a-Si0.62Al0.3Y0.08OxNy (N/(N+O) = 0.3); ML-r2SCAN+rVV10 (remark: a learned potential made the glass); volumetric mass density 3.02 g/cm³
amorphous Sn77Ge13W10 oxide; ML-r2SCAN+rVV10 (remark: a learned potential made the glass); volumetric mass density 6.29 g/cm³
amorphous Ti44B33Al23; ML-r²SCAN (remark: a learned potential made the glass); volumetric mass density 4.00 g/cm³
amorphous Al49Hf44Si7 oxide; ML-r2SCAN+rVV10 (remark: a learned potential made the glass); volumetric mass density 6.35 g/cm³
a-Ta0.9Al0.1O2.4; ML-r2SCAN+rVV10 (remark: a learned potential made the glass); volumetric mass density 7.16 g/cm³
amorphous MgO/Al2O3-doped HfO2 (12.3 mol% MgO and 11.7 mol% Al2O3); ML-r2SCAN+rVV10 (remark: a learned potential made the glass); volumetric mass density 7.98 g/cm³
a-P9S12Sb68Te11; ML-r2SCAN+rVV10 (remark: a learned potential made the glass); volumetric mass density 5.61 g/cm³
a-SiO2-K2O-P2O5 (18.7 mol% K2O and 10.3 mol% P2O5, balance SiO2); ML-r2SCAN+rVV10 (remark: a learned potential made the glass); volumetric mass density 2.29 g/cm³
a-PbO-ZrO2 (37 mol% ZrO2, balance PbO); ML-r2SCAN+rVV10 (remark: a learned potential made the glass); volumetric mass density 7.14 g/cm³
amorphous B27Co57Fe16 alloy; ML-r²SCAN (remark: a learned potential made the glass); volumetric mass density 7.96 g/cm³
amorphous B20Co58Fe22 alloy; ML-r²SCAN (remark: a learned potential made the glass); volumetric mass density 8.08 g/cm³
amorphous Co61Hf39 oxide; ML-r2SCAN+rVV10 (remark: a learned potential made the glass); volumetric mass density 7.61 g/cm³
amorphous Co66Ta21Hf13 oxide; ML-r2SCAN+rVV10 (remark: a learned potential made the glass); volumetric mass density 7.05 g/cm³
amorphous Al83La9Y8 oxide; ML-r2SCAN+rVV10 (remark: a learned potential made the glass); volumetric mass density 3.73 g/cm³
amorphous B27Fe30W43 alloy; ML-r²SCAN (remark: a learned potential made the glass); volumetric mass density 13.74 g/cm³
amorphous Si70Al13Zr9Y8 oxynitride with 19% N; ML-r2SCAN+rVV10 (remark: a learned potential made the glass); volumetric mass density 3.06 g/cm³